Surrogate-model predictions

Task: estimate the surrogate r2SCAN meta-GGA result for diffusion of C-site Na via C vacancies in rocksalt TaC.
Answer: migration barrier 4.03 eV

Q: What does estimated HSE06 hybrid DFT give for W incorporated on the Al sublattice complexed with Cu at an interstitial site in zincblende AlAs (space group F-43m) (remark: shallow levels aren't counted)?
A: The transition level above valence band (+2/+1) is 1.09 eV.

Q: What does estimated HSE06 hybrid DFT give for B incorporated on the Zr sublattice complexed with Br incorporated on the O sublattice in ordered Hf₀.₅Zr₀.₅O₂ (space group Pc) (ordered mixed crystal) (remark: shallow levels aren't counted)?
A: The transition level above valence band (+2/0) is 1.21 eV.

Task: estimate the ML-HSE06 hybrid DFT result for Ba incorporated on the Y sublattice complexed with Li incorporated on the Y sublattice in cubic Y₂O₃ (space group Ia-3).
Answer: binding energy (positive if they attract) (Fermi level at mid-gap) -0.09 eV